* R-3c Ni3C(01-12) on P63/mmc WS2(0001): ML-r²SCAN+rVV10 (remark: this method failed a lab check) ideal work of separation 1.48 J m-2
* a-As-S-Se-Si (22 at.% S, 19 at.% Se and 14 at.% Si, balance As): ML-r²SCAN+D3 (remark: a learned potential made the glass) formation energy per atom (ΔEf) -0.17 eV atom⁻¹